Properties predicted by machine learning for possibly hypothetical materials (not calculations):

[ML-r2SCAN+rVV10] LiMg2AlTeS3 [#31]: net magnetic moment = 0.00 μB/atom
[ML-DFT-r2SCAN] Li12Cu6H2Pd8Au [#123]: net magnetic moment = 0.00 μB/atom